| Compound | Symmetry | System | Theory | Result |
|---|---|---|---|---|
| OSbSmZn | P4/nmm, tetragonal | at 300 K | ML-r2SCAN | phononic thermal diffusivity 1.74 mm²/s |
| PtRbS₃Sn | P-1, triclinic | - | ML-HSE06 | estimated smallest valence-to-conduction band separation at the same k-point 1.72 eV |